Surrogate-model predictions

Calculations on substitutional Se on the N site next to substitutional Nb on the Si site (SeN–NbSi) in beta-N4Si3 with ML-estimated HSE06 yield a binding energy (positive if they attract) (Nb_Si(+1) + Se_N(+1) → Nb_Si–Se_N(+2)) of -0.51 eV.
Calculations on interstitial Hf next to substitutional Zr on the Hf site (Hf_{i}–Zr_{Hf}) in ferroelectric orthorhombic HfO2 with surrogate HSE06 yield a binding energy (positive if they attract) (Zr_Hf(0) + Hf_i(+4) → Zr_Hf–Hf_i(+4)) of 0.19 eV.
With surrogate HSE06, we obtain for Cu in an interstitial position next to substitutional Ti on the Ga site (Cu_{i}–Ti_{Ga}) in wurtzite GaN (P6_3mc) a binding energy (positive if they attract) (Ti_Ga(+1) + Cu_i(+2) → Ti_Ga–Cu_i(+3)) of -0.81 eV.
With surrogate HSE06, we obtain for substitutional As on the Si site next to substitutional Al on the Ge site (AsSi–AlGe) in zinc-blende Si0.5Ge0.5 (F-43m) (an ordered alloy) a binding energy (positive if they attract) (between neutral defects) of 1.77 eV.